Estimated by a model fitted to DFT

When a tetragonal Ta5Si3 (110)/tetragonal CdZnTe2 (100) [zincblende (110)] junction is calculated with ML-estimated r2SCAN+rVV10 (remark: this method failed a lab check: work of separation), the interfacial work of separation is 2.02 J m⁻².
When P6/mmm YCu5(0001) on F-43m CdSe(110) is calculated with ML-estimated r2SCAN+rVV10 (remark: this method failed a lab check: work of separation), the interfacial work of separation is 1.54 J m⁻².
When Fm-3m NiSi2(111) on P-6m2 WC(10-10) is calculated with ML-estimated r2SCAN+rVV10, the interfacial work of separation is 2.84 J m⁻².
We ran ML-estimated r2SCAN+rVV10 on R-3m SrCN2(01-12) on Fm-3m RbF(100) and found that its interfacial work of separation is 0.47 J m⁻².
We ran ML-estimated r2SCAN+rVV10 on a tetragonal Ta2Se (001)/B27-TiB (001) junction and found that its interfacial work of separation is 1.35 J m⁻².
When a rhombohedral Ca2AsI (10-11)/tetragonal Bi2O2Se (103) junction is calculated with ML-estimated r2SCAN+rVV10, the interfacial work of separation is 0.76 J m⁻².
We ran ML-estimated r2SCAN+rVV10 on a hexagonal AlN (11-20)/monoclinic TaON (100) junction and found that its interfacial work of separation is 3.4 J m⁻².
We ran ML-estimated r2SCAN+rVV10 on a hexagonal Zr3Al3C5 (0001)/rhombohedral CaPdF6 (01-12) junction (remark: this method failed a lab check: work of separation) and found that its interfacial work of separation is 5.44 J m⁻².
We ran ML-estimated r2SCAN+rVV10 on a perovskite Ti3AlN (111)/ε-GaSe (0001) junction (remark: this method failed a lab check: work of separation) and found that its interfacial work of separation is 1.11 J m⁻².
We ran ML-estimated r2SCAN+rVV10 on a hexagonal Nb2GaC (0001)/orthorhombic Ag2BaSnS4 (100) junction (remark: this method failed a lab check: work of separation) and found that its interfacial work of separation is 2.84 J m⁻².
We ran ML-estimated r2SCAN+rVV10 on Bi(0001) on MgF2(100) (rutile structure) (remark: this method failed a lab check: a work of adhesion's change between two substrates) and found that its interfacial work of separation is 0.2 J m⁻².
When a cubic PtAl (110)/trigonal GaPO4 (10-12) junction is calculated with ML-estimated r2SCAN+rVV10 (remark: this method failed a lab check: work of separation), the interfacial work of separation is 1.72 J m⁻².
We ran ML-estimated r2SCAN+rVV10 on a cubic Lu2Ti2O7 (110)/tetragonal Ga2AsP (100) [zincblende (110)] junction and found that its interfacial work of separation is 0.53 J m⁻².
When Fm-3m Ag(100) on I4/mmm Th2N2Te(103) is calculated with ML-estimated r2SCAN+rVV10 (remark: this method failed a lab check: work of separation), the interfacial work of separation is 1.1 J m⁻².
We ran ML-estimated r2SCAN+rVV10 on an α-Al (100)/cubic NbC (100) junction and found that its interfacial work of separation is 1.69 J m⁻².
We ran ML-estimated r2SCAN+rVV10 on P4/nmm SnO(001) on Cmcm Sr3Sn2O7(100) and found that its interfacial work of separation is 0.36 J m⁻².
We ran ML-estimated r2SCAN+rVV10 on P-3m1 Co2AlSi2(11-20) on Fm-3m Ag(100) and found that its interfacial work of separation is 2.26 J m⁻².
When a cubic HfC (100)/monoclinic GdNbO4 (110) junction is calculated with ML-estimated r2SCAN+rVV10 (remark: this method failed a lab check: work of separation), the interfacial work of separation is 1.14 J m⁻².
We ran ML-estimated r2SCAN+rVV10 on a cubic CoAl2O4 (100)/tetragonal Rb2HgO2 (001) junction and found that its interfacial work of separation is 0.95 J m⁻².
We ran ML-estimated r2SCAN+rVV10 on an orthorhombic CaAg (010)/cubic PbTe (100) junction (remark: this method failed a lab check: work of separation) and found that its interfacial work of separation is 1 J m⁻².
We ran ML-estimated r2SCAN+rVV10 on Cmcm ScSi(010) on R-3m RbLuS2(10-14) (remark: this method failed a lab check: work of separation) and found that its interfacial work of separation is 1.05 J m⁻².
We ran ML-estimated r2SCAN+rVV10 on a cubic ZrN (100)/orthorhombic ScAlN2 (110) [wurtzite (10-10)] junction (remark: this method failed a lab check: work of separation) and found that its interfacial work of separation is 1.67 J m⁻².
We ran ML-estimated r2SCAN+rVV10 on I41/amd Mo2N(001) on P21/m HfTe3(001) and found that its interfacial work of separation is 1.56 J m⁻².
We ran ML-estimated r2SCAN+rVV10 on WO3 (010) with a Cd (0001) overlayer (remark: this method failed a lab check: a work of adhesion's change between two substrates) and found that its interfacial work of separation is 0.49 J m⁻².